a-ZrO2–Al3Si interface | ML-r2SCAN (remark: a learned potential made the glass; this method failed a lab check) | effective work function (EWF) 3.67 eV
a-ZrO2–crystalline Mo3TiN4 interface | ML-r2SCAN (remark: a learned potential made the glass; this method failed a lab check) | effective work function (EWF) 3.80 eV